Estimates for ideal, clean interfaces

hexagonal Hf<sub>3</sub>Al<sub>3</sub>C<sub>5</sub>(0001) on an orthorhombic CaTi<sub>2</sub>O<sub>4</sub>(001) substrate by ML-r2SCAN+rVV10 -> work per unit area to separate the interface into two free surfaces 2.33 J/m^2
cubic HfPdSn(100) on a hexagonal MoSe<sub>2</sub>(0001) substrate by ML-r2SCAN+rVV10 -> work per unit area to separate the interface into two free surfaces 0.74 J/m^2
Al-terminated Nb<sub>2</sub>AlC(0001) with a Ca(111) overlayer by ML-r2SCAN+rVV10 (remark: this method has passed no lab check, and failed one on pairs that react) -> reversible work per unit area to separate the interface into two free surfaces 1.84 J/m^2
orthorhombic ScGe<sub>2</sub>(001) on a trigonal BaMg<sub>2</sub>P<sub>2</sub>(0001) substrate by ML-r2SCAN+rVV10 (remark: this method failed a lab check: work of separation) -> work per unit area to separate the interface into two free surfaces 1.11 J/m^2
B2 HoMg(100) on an α-CdP<sub>2</sub>(100) substrate by ML-r2SCAN+rVV10 (remark: this method failed a lab check: work of separation) -> work per unit area to separate the interface into two free surfaces 2.41 J/m^2
trigonal Sb<sub>2</sub>Te(0001) on a monoclinic Ir<sub>4</sub>Si<sub>5</sub>(10-1) substrate by ML-r2SCAN+rVV10 -> work per unit area to separate the interface into two free surfaces 1.06 J/m^2
WC-type MoP(10-11) on a fcc Au(110) substrate by ML-r2SCAN+rVV10 -> work per unit area to separate the interface into two free surfaces 2.83 J/m^2
cubic Ir(100) on a tetragonal SrS<sub>2</sub>(100) substrate by ML-r2SCAN+rVV10 (remark: this method failed a lab check: work of separation) -> work per unit area to separate the interface into two free surfaces 2.34 J/m^2
I4/mcm W5Si3(100) on Fd-3m LiZn(100) by ML-r2SCAN+rVV10 -> work per unit area to separate the interface into two free surfaces 2.17 J/m^2
P42/n Nb3Si(110) on Pm-3n W(110) by ML-r2SCAN+rVV10 -> work per unit area to separate the interface into two free surfaces 5.71 J/m^2
cubic ZrRu(100) on a hexagonal Dy(10-11) substrate by ML-r2SCAN+rVV10 -> work per unit area to separate the interface into two free surfaces 3.88 J/m^2
cubic ScB<sub>12</sub>(110) on a skutterudite CoSb<sub>3</sub>(110) substrate by ML-r2SCAN+rVV10 (remark: this method failed a lab check: work of separation) -> work per unit area to separate the interface into two free surfaces 2.49 J/m^2
P4/nmm LaCuOS(001) on P-3m1 Sm2O2Se(01-11) by ML-r2SCAN+rVV10 -> work per unit area to separate the interface into two free surfaces 1.06 J/m^2
PbF<sub>2</sub>(111) with a CuAu(101) overlayer by ML-r2SCAN+rVV10 (remark: this method failed a lab check: a work of adhesion's change between two substrates) -> reversible work per unit area to separate the interface into two free surfaces 0.66 J/m^2
SiC(110) (F-43m) on a cubic RbCl(110) substrate by ML-r2SCAN+rVV10 -> work per unit area to separate the interface into two free surfaces 0.5 J/m^2
orthorhombic ScAlN<sub>2</sub>(110) [wurtzite (10-10)] on a cubic CdS(110) substrate by ML-r2SCAN+rVV10 -> work per unit area to separate the interface into two free surfaces 1.3 J/m^2
P63/mmc Al5C3N(0001) on F-43m AlSb(111)B by ML-r2SCAN+rVV10 -> work per unit area to separate the interface into two free surfaces 0.81 J/m^2
rhombohedral PtTe(0001) on a tetragonal TeO<sub>2</sub>(110) substrate by ML-r2SCAN+rVV10 (remark: this method failed a lab check: work of separation) -> work per unit area to separate the interface into two free surfaces 0.26 J/m^2
fcc Co(100) on a rhombohedral Ti<sub>2</sub>O<sub>3</sub>(11-20) substrate by ML-r2SCAN+rVV10 -> work per unit area to separate the interface into two free surfaces 2.75 J/m^2
P63/mmc TaS2(0001) on Fm-3m CaF2(111) by ML-r2SCAN+rVV10 (remark: this method failed a lab check: work of separation) -> work per unit area to separate the interface into two free surfaces 0.24 J/m^2
CsCl-type LiTl(100) on a cubic K<sub>2</sub>SnCl<sub>6</sub>(100) substrate by ML-r2SCAN+rVV10 (remark: this method failed a lab check: work of separation) -> work per unit area to separate the interface into two free surfaces 1.31 J/m^2
cubic ScAl<sub>3</sub>(111) on a L10 NbIr(101) substrate by ML-r2SCAN+rVV10 -> work per unit area to separate the interface into two free surfaces 4.2 J/m^2
Zr-terminated ZrB<sub>2</sub>(0001) with an Y(0001) overlayer by ML-r2SCAN+rVV10 (remark: this method has passed no lab check, and failed one on pairs that react) -> reversible work per unit area to separate the interface into two free surfaces 2.95 J/m^2
tetragonal V<sub>3</sub>B<sub>2</sub>(110) on a tetragonal Ta<sub>2</sub>Si(101) substrate by ML-r2SCAN+rVV10 -> work per unit area to separate the interface into two free surfaces 5.3 J/m^2